These calculated values have been blurred a little, so none is exact.

For N on O's site next to Si on Al's site in θ-Al2O3 (C2/m), the E_CBM - E(2+/+) at the approximate HSE06 level of theory is 5.94 eV.
The approximate HSE06 result for the E_CBM - E(+/0) of As on B's site in cubic BAs (F-43m) is about 0.73 eV.
Method: approximate HSE06; property: E_CBM - E(2+/+); structure: the N_O–Mg_Al pair in theta-aluminum oxide; value: about 6.24 eV.
The predicted E_CBM - E(0/-) for the Ta_Hf–N_O pair in hafnia (#29), using approximate HSE06, is about 1.16 eV.
Entry for Nb on Zr's site next to interstitial O in monoclinic ZrO2 (P21/c) (remark: Nb_Zr–O_i(+1) is lower with its parts further apart): approximate HSE06 E_CBM - E(2+/+) = 4.43 eV.
Method: approximate HSE06; property: E_CBM - E(+/-); structure: the N_i–S_O pair in monoclinic hafnia (remark: S_O–N_i(+1) can rearrange into a lower defect; S_O–N_i(-1) can rearrange into a lower defect; S_O–N_i can rearrange into a lower defect; a level of S_O–N_i may be missing); value: about 3.0 eV.
Property: E_CBM - E(+/-); system: the V_O–F_O pair in hafnon (hafnium silicate); approximate HSE06 value: 1.32 eV.
Method: approximate HSE06; property: E_CBM - E(0/2-); structure: the H_i–O_P pair in cubic gallium phosphide (remark: at or just beyond a band edge in HSE06); value: about 0.11 eV.
The E_CBM - E(2-/3-) that approximate HSE06 assigns to the V_O–W_Hf pair in HZO (#7, ordered alloy phase) (remark: some electrons of W_Hf–v_O(-3) may be the host's own) is 1.0 eV.
Result for the Si_Hf–Sc_Hf pair in polar orthorhombic hafnia (#29) (remark: the host may rearrange around Sc_Hf–Si_Hf(+1)), approximate HSE06 level, E_CBM - E(+/0): about 5.60 eV.
In the case of the Zr_Sc–N_O pair in cubic scandia (#206), the E_CBM - E(3+/2+) from approximate HSE06 is about 4.93 eV.
For reference, the approximate HSE06 E_CBM - E(+/0) for Si on Ga's site next to interstitial N in wurtzite GaN (P63mc) is 1.59 eV.
For a system consisting of a vacancy of O next to interstitial H in hexagonal La2O3 (P-3m1) (remark: the atom fills the vacancy), the approximate HSE06 E_CBM - E(3+/+) is about 2.83 eV.
Within approximate HSE06, the E_CBM - E(0/2-) for Ti on Hf's site next to interstitial O in HfO2 (Pca21) comes to 4.2 eV.
Next is the V_O–Mg_Cu pair in cuprite copper(I) oxide (remark: Mg_Cu–v_O(0) has rearranged away from the named sites), where approximate HSE06 puts the E_CBM - E(0/-) at about -0.06 eV.
Here the E_CBM - E(+/-) for the point defect H_i in cubic cadmium telluride is given by approximate HSE06 as about -0.17 eV.
The value we adopt for the approximate HSE06 E_CBM - E(-/3-) of the V_Mg–Ga_Mg pair in rock-salt magnesium oxide is -0.3 eV.
We report the approximate HSE06 E_CBM - E(2-/3-) for Sc on Hf's site next to a vacancy of O in HfZrO4 (Pc, an ordered alloy) as about 0.8 eV.
